Predictions of a model fitted to DFT for materials that may not exist:

ML-r2SCAN gives Ba₂IO₃Tl (P4/nmm, tetragonal) an electron effective mass of 0.33 m_e.

ML-r2SCAN+rVV10 gives KBr3 (I4/m) an electron effective mass of 1.36 m_e.

ML-r2SCAN+U gives Mn₃O₁₆Te₂Ti₃ (C2/m, monoclinic) an electron effective mass of 2.69 m_e.

ML-r2SCAN+U predicts that BiCoO₆Os (P4₂nm, tetragonal) has an electron effective mass of 0.88 m_e.

ML-r2SCAN gives CsF₅Sr₂ (P4₂/m, tetragonal) an electron effective mass of 0.53 m_e.

ML-r2SCAN gives O₆Pd₂Rb₂Zn (C2/m, monoclinic) an electron effective mass of 1.96 m_e.

ML-r2SCAN+rVV10 predicts that C₁₄H₆CaCuN₂O₈ (P2₁/c, monoclinic) has an electron effective mass of 20.0 m_e.

ML-r2SCAN+U predicts that BiO₂₀P₃SW₃ (P1̄, triclinic) has an electron effective mass of 3.8 m_e.

ML-r2SCAN+rVV10 predicts that C₂₆H₂₀I₂O₄Te₄ (P1̄, triclinic) has an electron effective mass of 2.72 m_e.

ML-r2SCAN+U predicts that F₆InVZn (C2, monoclinic) has an electron effective mass of 29 m_e.

ML-r2SCAN+rVV10 gives C₆H₁₂N₅NaO₅ (P1̄, triclinic) an electron effective mass of 7.9 m_e.

ML-r2SCAN+rVV10 gives Br₈MgN₂O₆Rb₆Zn (P1̄, triclinic) an electron effective mass of 9.4 m_e.